Please note that all values here are machine-learned estimates of the indicated method's results, not actual calculations or measurements. Some random noise has been added.

The entry for a defect pair in La2O3 with a single Nb interstitial next to the Se_O substitutional defect records the ML-HSE06 neutral-pair binding energy (positive when the pair is more stable than its separate neutral parts) as 0.36 eV.
The ML-r2SCAN result for the relaxed separation work (lower of the values for leaving the impurity on the film or on the substrate) of the Au(001)-on-CrB-type VB(111) interface carrying N at a coverage of 0.33 ML (remark: not checked against measurements) is about 1.8 J/m2.
Within the ML-r2SCAN approximation, the separation energy per unit area (after relaxation, impurity kept on the side that minimizes the energy) for an overlayer of Nb(110) on MoO2(010) (tugarinovite structure) with 11.8 atoms/nm² of Cl at the buried interface (remark: not checked against measurements) takes the value about 0.17 J/m².
What does ML-HSE06 give for the pair stabilization energy (energy saved by combining two neutral defects into a neutral complex) of one Al atom in an interstitial position and the C-on-S substitution side by side in bulk 2H-MoS2? 2.4 eV.
The entry for substitutional Bi sitting between the TaNi2Ga film and the Si(110) surface (remark: an idealized interface) records the ML-r2SCAN segregation energy as -1.05 eV.
This section concerns the nearest-neighbour configuration of one Co atom in place of a host Ge atom and the C_i defect in SiGe, ordered as zinc blende (the real alloy is random), whose pair binding energy (energy of the isolated neutral defects minus that of the neutral pair) in ML-HSE06 is 2.01 eV.
When substitutional Fe on the Cu site and the Pd-on-Cu substitution in adjacent positions in the cuprite Cu2O lattice is treated with ML-HSE06, the neutral-pair binding energy is 1.69 eV.
ML-r2SCAN predicts the minimum segregation energy (interface minus semiconductor interior, at the most favourable site) for the Mo interstitial at the interface of Si(001) with an overlayer of Cu3Se2 (relaxed from COD 9009856) (remark: an idealized interface) to be -1.5 eV.
As for a dopant-vacancy complex of composition B2MgV in Ge, the total association energy (energy released when the vacancy and all dopants come together, all species neutral) with ML-HSE06 comes out at 1.16 eV.
Based on ML-HSE06, the binding energy (cost of moving the two defects far apart, all species neutral) for Zr at a site normally held by B directly beside an interstitial S atom in bulk hexagonal BN is estimated at 4.3 eV.
At the ML-r2SCAN level, the segregation energy per atom (most stable interface position minus a position inside the semiconductor) for the WGe2/Si(110) heterointerface hosting Sn at a site normally held by Si (remark: an idealized interface) is -0.4 eV.
In the ML-r2SCAN+rVV10 description of TiAl(101) in contact with polar orthorhombic hafnia-type HfO2(110) across an interface containing 12.3 O atoms per square nanometre (remark: this method failed a lab check: a work of adhesion's change between two substrates), the work of separation is 1.89 J/m2.
Question: For the first-neighbour pair formed by the Au-on-Si substitution and interstitial Li in α-quartz SiO2, what is the pair binding energy (energy of the isolated neutral defects minus that of the neutral pair) in ML-HSE06? Answer: 5.7 eV.
Entry for substitutional B on the Si site at an interface site in the amorphous Al0.6Nd0.4O1.5/Si(001) stack (remark: an idealized interface; a learned potential made the glass): ML-r2SCAN minimum segregation energy (interface minus semiconductor interior, at the most favourable site) = -0.6 eV.
